Rough figures, taken from calculations and perturbed at random

With approximate r2SCAN, we obtain for Au on interstitial sites in charge state -1 in HfO2 [Pca21] (polar orthorhombic) (remark: In r2SCAN a form with the displaced host atom further from the guest, or the host further rearranged, lies up to 0.1 eV below the lowest compact form) an activation energy for migration (along [0 0 1]) of 1.86 eV.
Calculations on sodium on the zinc site beside copper substituting for zinc in wurtzite ZnO [P63mc] with approximate HSE06 (remark: a level of Na_Zn may be missing) yield a neutral-state association energy of 0.34 eV.
With approximate HSE06, we obtain for the Be_Ga-Mg_Ga complex in wurtzite GaN (remark: the host may rearrange around Be_Ga–Mg_Ga(+1)) an energy lowering upon pairing, Be_Ga(0) + Mg_Ga(0) + h⁺ → Be_Ga–Mg_Ga(+1) of 0.71 eV.
With approximate HSE06, we obtain for Sr substituting for La in hexagonal La2O3 [P-3m1] (remark: the host may rearrange around Sr_La(+1)) a distance of the +1/0 level below the conduction band of 4.69 eV.
Calculations on Ge on the Si sublattice as a nearest neighbour of one Ga atom in place of a host Si atom in 4H-SiC with approximate HSE06 yield a binding energy of the pair in charge state -1 of 0.03 eV.
Calculations on C on Si's site next to Mg on Si's site in alpha-quartz SiO2 with approximate HSE06 (remark: C_Si–Mg_Si can rearrange into a lower defect) yield a stabilization energy of the pair in C_Si(0) + Mg_Si(-1) → C_Si–Mg_Si(-1) of 1.32 eV.
With approximate r2SCAN, we obtain for S_O with a neighbouring V_O, q = +2 in Al2O3 [R-3c] (corundum) a long-range migration barrier (in all three dimensions) of 1.79 eV.
Calculations on the C_O-Ta_Zr pair in monoclinic ZrO2 [P21/c] with approximate HSE06 yield a binding energy (attraction positive) for C_O(-2) + Ta_Zr(+1) → C_O–Ta_Zr(-1) of 1.17 eV.
Calculations on P on Si's site next to Y on Hf's site in HfSiO4 [I41/amd] with approximate HSE06 yield a binding energy (attraction positive) for P_Si(+1) + Y_Hf(-1) → P_Si–Y_Hf(0) of -0.11 eV.
Calculations on interstitially diffusing W in the +6 charge state in GeO2 (rutile) with approximate r2SCAN (remark: r2SCAN's barrier changed by -0.87 eV from the smaller supercell to the larger, so it may not be converged in the cell's size; In r2SCAN a form with the displaced host atom further from the guest, or the host further rearranged, lies up to 0.9 eV below the lowest compact form) yield a migration energy (along [0 0 1]) of 1.59 eV.
Calculations on N on O's site next to Si on Hf's site in HfZrO4 [Pc] (an ordered alloy) with approximate HSE06 (remark: N_O–Si_Hf(+5) has rearranged away from the named sites; N_O–Si_Hf(+5) may not be converged; N_O–Si_Hf(+4) has rearranged away from the named sites) yield a location of ε(+5/+4) above the valence band edge of 0.48 eV.
With approximate HSE06, we obtain for N on O's site next to Sn on In's site in c-In2O3 a binding energy (positive if they attract) (N_O(-1) + Sn_In(+1) → N_O–Sn_In(0)) of 0.69 eV.
With approximate HSE06, we obtain for a vacant Si site and a vacancy left by a missing N atom side by side in β-Si3N4 a transition level above valence band (+1/0) of 1 eV.
Calculations on Mg in place of one Al atom paired with a missing N atom in 2H-AlN with approximate HSE06 yield a transition level above valence band (0/-1) of 5.14 eV.